Values estimated by a neural network for possibly hypothetical materials

Ga3Cu9Ir4 (Pmn21), (100) surface | ML-r2SCAN | adsorption energy of F by r2SCAN -0.5 eV
orthorhombic F3Ir (No. 62), (100) facet | ML-RPBE | adsorption energy of CO by RPBE -2.1 eV
trigonal In6Al3Mg3Y4Ca2 (No. 156), (11-20) facet | an ML model of the study of adsorption in HSE06+D4 (starting from r2SCAN's structures) | adsorption energy of COOH by HSE06+D4 -2.4 eV
tetragonal Ta4WC4 (No. 87), (001) facet | ML-RPBE | adsorption energy of OH by RPBE -0.6 eV
orthorhombic WTa (No. 65), (010) facet | an ML model of the study of adsorption in HSE06+D4 (starting from r2SCAN's structures) | adsorption energy of CO by HSE06+D4 -2.9 eV
rhombohedral Rb6OBr3 (No. 167), (11-20) facet | ML-RPBE | adsorption energy of H by RPBE -0.4 eV
tetragonal MnCs2Cl4F2 (No. 139), (111) facet | an ML model of the study of adsorption in HSE06+D4 (starting from r2SCAN's structures) | adsorption energy of CO by HSE06+D4 -0.2 eV
cubic HfTi2B4RuPt6 (No. 216), (111) facet | ML-RPBE | adsorption energy of S by RPBE -1.9 eV